Rough figures, taken from calculations and perturbed at random

1. monoclinic HfO2, first-neighbour pair formed by the Sc_Hf substitutional defect and an extra Li atom between lattice sites: approximate HSE06 equilibrium binding energy at mid-gap 0.4 eV